Crystal; Symmetry; Method; Energy of formation [eV per atom]
KBiGeTe3; P3m1; ML-r2SCAN+rVV10; -0.48
tetragonal Rh47PdZn16; I4/mmm, No. 139; ML-r2SCAN meta-GGA; -0.17
monoclinic TiMnGa3Pd7; C2, No. 5; ML-r2SCAN meta-GGA; -0.61
K4Zn3CdI4Br8; P21/m; ML-r2SCAN+rVV10; -1.32